* Tl4SeCl2 in I-42d, S on Cl's site: an ML model of the study of a defect (r²SCAN+rVV10, against HSE06's band edges) (remark: further charges may be stable) defect formation energy E_f (EF at midgap, most favorable chemical potentials) 0.00 eV
* CaY2Te4 in P2/m, interstitial H: an ML model of the study of a defect (r²SCAN+rVV10, against HSE06's band edges) (remark: further charges may be stable) defect formation energy E_f (EF at midgap, most favorable chemical potentials) 1.59 eV
* Mg2Si2Sb3P in C2, Ge_{Sb} center: an ML model of the study of a defect (r²SCAN, against HSE06's band edges) (remark: further charges may be stable) defect formation energy E_f (EF at midgap, most favorable chemical potentials) 0.85 eV
* SiO2 in Cm, Al on Si's site: an ML model of the study of a defect (r²SCAN, against HSE06's band edges) (remark: further charges may be stable) defect formation energy E_f (EF at midgap, most favorable chemical potentials) 0.59 eV
* PdK2Fr2I2Cl2 in Pbam, H_{i} center: an ML model of the study of a defect (r²SCAN+rVV10, against HSE06's band edges, with one trapped carrier's self-interaction removed) (remark: further charges may be stable) defect formation energy E_f (EF at midgap, most favorable chemical potentials) 1.70 eV
* CsCdBr3 in P63/mmc, Se on Br's site, in the growth that favours it most: ML-r²SCAN+rVV10 with HSE06 band edges (remark: further charges may be stable) defect formation energy E^f for a mid-gap Fermi level 1.04 eV
* AlZn2CuSe4 in P4122, H_{i} center: an ML model of the study of a defect (r²SCAN, against HSE06's band edges) (remark: further charges may be stable) defect formation energy E_f (EF at midgap, most favorable chemical potentials) 1.86 eV
* CuTmBaS3 in Cmcm, Te_{Ba} center: an ML model of the study of a defect (r²SCAN+rVV10, against HSE06's band edges) (remark: further charges may be stable) defect formation energy E_f (EF at midgap, most favorable chemical potentials) 1.42 eV
* Tl3Al5O12 in Ia-3d, Ta on Al's site: an ML model of the study of a defect (r²SCAN, against HSE06's band edges) (remark: further charges may be stable) defect formation energy E_f (EF at midgap, most favorable chemical potentials) -0.70 eV
* Bi2CaO6 in P-31m, P_{i} center: an ML model of the study of a defect (r²SCAN, against HSE06's band edges) (remark: further charges may be stable) defect formation energy E_f (EF at midgap, most favorable chemical potentials) 1.80 eV
* PbO in Pnma, V_{Pb} center, defect formation energy minimized over growth conditions: ML-r²SCAN+rVV10 with HSE06 band edges (remark: further charges may be stable) defect formation energy E^f for a mid-gap Fermi level 1.57 eV
* PaCr2AgO8 in I-4m2, Cl_{O} center, defect formation energy minimized over growth conditions: ML-r²SCAN with HSE06 band edges (remark: further charges may be stable) defect formation energy E^f for a mid-gap Fermi level 1.86 eV
* Cd3Se2S in Cc, H_{i} center: an ML model of the study of a defect (r²SCAN+rVV10, against HSE06's band edges) (remark: further charges may be stable) defect formation energy E_f (EF at midgap, most favorable chemical potentials) 1.28 eV
* MgHf3Ca2O9 in Pnma, Hf_{Ca} center, defect formation energy minimized over growth conditions: ML-r²SCAN with HSE06 band edges (remark: further charges may be stable) defect formation energy E^f for a mid-gap Fermi level -2.04 eV
* Y2O3 in Pnma, Ge_{Y} center, defect formation energy minimized over growth conditions: ML-r²SCAN with HSE06 band edges (remark: further charges may be stable) defect formation energy E^f for a mid-gap Fermi level 1.56 eV
* 9R-BaSiO3, K_{Ba} center, defect formation energy minimized over growth conditions: ML-r²SCAN with HSE06 band edges (remark: further charges may be stable) defect formation energy E^f for a mid-gap Fermi level -0.85 eV